Output of a DFT surrogate for real and hypothetical materials:

In$_{0.625}$Al$_{0.375}$As$_{0.3125}$P$_{0.6875}$–InAlP (In fraction 0.125) heterointerface, strained to In$_{0.8125}$Ga$_{0.1875}$As$_{0.3125}$P$_{0.6875}$ (001) by ML-HSE06 + SOC (remark: this method failed a lab check) -> conduction band step from In$_{0.625}$Al$_{0.375}$As$_{0.3125}$P$_{0.6875}$ to In$_{0.125}$Al$_{0.875}$P -0.3 eV
ZnMgSe (Zn fraction 0.75)–AlAsSb (Sb fraction 0.3125) heterointerface, strained to Si$_{0.25}$Ge$_{0.75}$ (001) by ML-HSE06 + SOC (remark: this method failed a lab check) -> conduction band step from Zn$_{0.75}$Mg$_{0.25}$Se to AlAs$_{0.6875}$Sb$_{0.3125}$ 0.1 eV
HgCdSe (Hg fraction 0.3125)–AlGaSb (Al fraction 0.8125) heterointerface, strained to InP (001) by ML-HSE06 + SOC (remark: this method failed a lab check) -> conduction band step from Hg$_{0.3125}$Cd$_{0.6875}$Se to Al$_{0.8125}$Ga$_{0.1875}$Sb 1.3 eV
In$_{0.3125}$Ga$_{0.6875}$As$_{0.75}$Sb$_{0.25}$–InGaSb (In fraction 0.1875) heterointerface, strained to InP (001) by ML-HSE06 + SOC (remark: this method failed a lab check) -> conduction band step from In$_{0.3125}$Ga$_{0.6875}$As$_{0.75}$Sb$_{0.25}$ to In$_{0.1875}$Ga$_{0.8125}$Sb 0.6 eV
ZnCdSe (Zn fraction 0.375)–InAlAs (In fraction 0.625) heterointerface, strained to GaAs (001) by ML-HSE06 + SOC (remark: this method failed a lab check) -> conduction band step from Zn$_{0.375}$Cd$_{0.625}$Se to In$_{0.625}$Al$_{0.375}$As 0.4 eV
In$_{0.9375}$Al$_{0.0625}$As$_{0.9375}$Sb$_{0.0625}$–AlAsSb (Sb fraction 0.6875) heterointerface, strained to In$_{0.625}$Al$_{0.375}$As (001) by ML-HSE06 + SOC (remark: this method failed a lab check) -> conduction band step from In$_{0.9375}$Al$_{0.0625}$As$_{0.9375}$Sb$_{0.0625}$ to AlAs$_{0.3125}$Sb$_{0.6875}$ 1.1 eV
Al0.75Ga0.25As/AlAs0.4375Sb0.5625 on Ge(001) by ML-HSE06 + SOC (remark: this method failed a lab check) -> conduction band step from Al$_{0.75}$Ga$_{0.25}$As to AlAs$_{0.4375}$Sb$_{0.5625}$ -0.1 eV
In$_{0.3125}$Al$_{0.6875}$As$_{0.3125}$Sb$_{0.6875}$–In$_{0.5}$Al$_{0.5}$As$_{0.625}$Sb$_{0.375}$ heterointerface, strained to In$_{0.125}$Al$_{0.875}$Sb (001) by ML-HSE06 + SOC (remark: this method failed a lab check) -> conduction band step from In$_{0.3125}$Al$_{0.6875}$As$_{0.3125}$Sb$_{0.6875}$ to In$_{0.5}$Al$_{0.5}$As$_{0.625}$Sb$_{0.375}$ -0.4 eV
Al$_{0.9375}$Ga$_{0.0625}$P$_{0.75}$Sb$_{0.25}$–In$_{0.1875}$Ga$_{0.8125}$As$_{0.5}$Sb$_{0.5}$ heterointerface, strained to InP (001) by ML-HSE06 + SOC (remark: this method failed a lab check) -> conduction band step from Al$_{0.9375}$Ga$_{0.0625}$P$_{0.75}$Sb$_{0.25}$ to In$_{0.1875}$Ga$_{0.8125}$As$_{0.5}$Sb$_{0.5}$ 0.0 eV
InAsP (P fraction 0.8125)–InAlP (In fraction 0.9375) heterointerface, strained to InP (001) by ML-HSE06 + SOC (remark: this method failed a lab check) -> conduction band step from InAs$_{0.1875}$P$_{0.8125}$ to In$_{0.9375}$Al$_{0.0625}$P 0.2 eV
GaAsSb (Sb fraction 0.5)–InGaSb (In fraction 0.125) heterointerface, strained to InP (001) by ML-HSE06 + SOC (remark: this method failed a lab check) -> conduction band step from GaAs$_{0.5}$Sb$_{0.5}$ to In$_{0.125}$Ga$_{0.875}$Sb 0.3 eV
Al$_{0.0625}$Ga$_{0.9375}$As$_{0.5625}$Sb$_{0.4375}$–HgZnSe (Hg fraction 0.375) heterointerface, strained to InP (001) by ML-HSE06 + SOC (remark: this method failed a lab check) -> conduction band step from Al$_{0.0625}$Ga$_{0.9375}$As$_{0.5625}$Sb$_{0.4375}$ to Hg$_{0.375}$Zn$_{0.625}$Se -0.6 eV